Output of a DFT surrogate for known or invented materials (not calculations):

formula & space group & case & theory & E_f [eV] \\
\hline
MgBe2Si8C4 & P-3m1, trigonal & neutral Mg monovacancy, magnesium chemical potential at its upper limit & ML-r²SCAN & 2.1 \\
Zr2Fe2O7 & C2/c, monoclinic & neutral Fe monovacancy, iron chemical potential at its upper limit & ML-r²SCAN & 7.3 \\
Fe7PtN2 & P4/mmm, tetragonal & neutral Pt monovacancy, platinum chemical potential at its upper limit & ML-r²SCAN & 2.1 \\
AgGe5Te6 & C2/m, monoclinic & neutral Te monovacancy, tellurium chemical potential at its upper limit & ML-r2SCAN+rVV10 & 1.1 \\
ScWRe2 & Fm-3m, cubic & neutral Sc monovacancy, scandium chemical potential at its upper limit & ML-LDA & 3.9 \\
Ba4Mg5Ga6 & Cmc21, orthorhombic & neutral Mg monovacancy, magnesium chemical potential at its upper limit & ML-r²SCAN & 1.0 \\
Sm3WO7 & C2221, orthorhombic & neutral O monovacancy, oxygen chemical potential at its upper limit & ML-r²SCAN & 5.5 \\
Sr2Ag2SbP & P-6m2, hexagonal & neutral P monovacancy, phosphorus chemical potential at its upper limit & ML-r2SCAN+rVV10 & 3.0 \\
Ba2Pd6GeSb & C2/m, monoclinic & neutral Sb monovacancy, antimony chemical potential at its upper limit & ML-r²SCAN & 2.7 \\
CsTb2CuTeSe3 & Cmcm, orthorhombic & neutral Te monovacancy, tellurium chemical potential at its upper limit & ML-r2SCAN+rVV10 & 3.8 \\
SiZr4Ge6 & C2/m, monoclinic & neutral Ge monovacancy, germanium chemical potential at its upper limit & ML-r²SCAN & 0.8 \\
Ta3B4 & Immm, orthorhombic & neutral B monovacancy, boron chemical potential at its upper limit & ML-r²SCAN & 0.8 \\
Bi2ZnV2O9 & Cmc21, orthorhombic & neutral O monovacancy, oxygen chemical potential at its upper limit & ML-r²SCAN & 3.1 \\
AgCuGeSe3 & Cc, monoclinic & neutral Se monovacancy, selenium chemical potential at its upper limit & ML-r2SCAN+rVV10 & 1.3 \\
MnIn3Ir8W4 & I4/m, tetragonal & neutral Mn monovacancy, manganese chemical potential at its upper limit & ML-r²SCAN & 1.7 \\
LaNiAl & P-62m & neutral La vacancy, La-rich & ML-r²SCAN & 2.8 \\